# Machine-learning estimates for possibly hypothetical materials

At the ML-r²SCAN+rVV10 with HSE06 band edges level, Cr(110) on a BaSO₄(100) substrate shows a φBn of 2.86 eV.

According to ML-HSE06, PtSnO₄ [P2/c] has an estimated bandgap energy of 2.44 eV.

At the ML-r2SCAN level, CsRb₂Ho(PO₄)₂(0001) [P3̄m1] (remark: 4f levels left out) shows a valence band maximum below the vacuum level of 5.26 eV.

According to ML-r²SCAN+rVV10, C₉H₁₀CeTiO₁₂(010) [P1̄] (from the bulk band edges) has a valence band maximum below the vacuum level of 5.92 eV.

At the ML-HSE06 level, PbY₂O₄ [Ama2] shows a static dielectric constant κ of 27.8.

At the ML-HSE06 level, a nitrogen substitutional on phosphorus in Ag₃Sn₂Ge₃P₆ [I4̄3m] (remark: further charges may be stable) shows a (0/-) defect level above the top of the valence band of 0.36 eV.

At the ML-r2SCAN level, Mn in Rh at 700 K shows a free energy of grain boundary segregation of -0.13 eV.

At the ML-HSE06+SOC level, the AlₓGa₁₋ₓSb (x = 0.125)/In₀.₈₇₅Al₀.₁₂₅As₀.₃₇₅P₀.₆₂₅ heterojunction on InP(001) (remark: this method failed a lab check) shows a band offset VBM(Al₀.₁₂₅Ga₀.₈₇₅Sb) − VBM(In₀.₈₇₅Al₀.₁₂₅As₀.₃₇₅P₀.₆₂₅) of 1.10 eV.

According to ML-r2SCAN, amorphous hafnium aluminum silicon oxynitride (Hf₀.₄₂Al₀.₃₃Si₀.₂₅O₁.₄₉₉N₀.₂₂₄) (remark: a learned potential made the glass) has an ε(0) of 12.0.

According to ML-r²SCAN+rVV10, K₂Sr₂AsSb [P4mm] has a valence-band hole effective mass of 2.41 mₑ.

According to ML-r²SCAN+rVV10, amorphous Ba₀.₅₂Si₀.₂₇Al₀.₂₁O₁.₃₈ (remark: a learned potential made the glass) has a Young's modulus E of 54 GPa.

According to ML-r²SCAN+rVV10, CeSbTe₉Mo₁₂Au [I4̄m2] has a plasma frequency ωp of 1.58 eV.

According to ML-LDA, Ru3B [C2/m] has an estimated bandgap energy of 0.00 eV.

According to ML-r2SCAN, Sc₅Ta₃N₈ [R3̄m] has a plasma frequency ωp of 6.40 eV.

According to ML-r2SCAN, paired Hg-on-Ni and Ni-on-Hg antisites in NiHg [Pm3̄m] (charge: 0) has a close anti-site pair energy of 0.81 eV.

According to ML-r2SCAN, ZnTa₂O₃(PO₄)₂ [C2/c] has a static dielectric constant κ of 17.0.